Predictions of a model fitted to DFT for real and hypothetical materials (not first-principles results):

Calculations on Al1 Mo1 Pt6 (P4/mmm, tetragonal) with ML-DFT (r2SCAN) yield an interband contribution to ε_2 at 5 eV of 7.33.

With ML-DFT (r2SCAN), we obtain for NiAgPt2 (Cmmm) an interband contribution to ε_2 at 5 eV of 4.93.

Calculations on Ni7SnSe2 (I4/mmm) with ML-DFT (r2SCAN) yield an interband contribution to ε_2 at 5 eV of 6.29.

With ML-DFT (r2SCAN), we obtain for Al2 Au6 Sn1 (C2/m, monoclinic) an interband contribution to ε_2 at 5 eV of 4.68.